Surrogate-model predictions

Q: What does ML-predicted hybrid DFT (HSE06) give for the (C_O–Na_i) defect complex in polar orthorhombic HfO2 in Pca2_1, #29 (remark: shallow levels aren't counted)?
A: The transition level above valence band (+7/+5) is 2.14 eV.

Q: What does ML-hybrid DFT (HSE06) give for C on Mg's site next to C on O's site in MgO in Fm-3m (remark: shallow levels aren't counted)?
A: The transition level above valence band (+4/+2) is 2.05 eV.